Throughout this document, values are a machine-learned model's estimates of what the named functional would produce, not calculations or measurements. Some random noise has been added.

With exchange and correlation described by estimated r2SCAN, the interfacial work of separation for the Ni (111)-on-IrO$_2$ (110) interface carrying titanium at an areal density of 8.8 nm^-2 (remark: not checked against measurements) is 2.6 J/m².
Question: For the Al$_3$Sc (111)/Al-terminated Ta$_2$AlC (0001) interface after the addition of 12.3 atoms/nm² of carbon (remark: not checked against measurements), what is the work of separation in estimated r2SCAN? Answer: 2.01 J/m².
The predicted association energy (energy released on pairing, with all species neutral) for a complex of the N_Se substitutional defect and the Re_W substitutional defect at nearest-neighbour separation in 1L-WSe$_2$, using estimated HSE06, is about 0.53 eV.
The relaxed work of separation (cost per unit area of detaching the film, with the impurity on the more favourable face) obtained with estimated r2SCAN+rVV10 for Ti (0001) on TiB (210) with a sheet density of 2.6e14 boron atoms per cm² between them (remark: this method has passed no lab check, and failed one on pairs that react) is 5.0 J/m².
Modelling a layer of Cd (0001) on a substrate of CaO (110) with 2.7e14 boron atoms per square centimetre sandwiched between them (remark: this method failed a lab check: a work of adhesion's change between two substrates) with estimated r2SCAN+rVV10, one finds that the separation energy per unit area (after relaxation, impurity kept on the side that minimizes the energy) is 1.0 J/m².
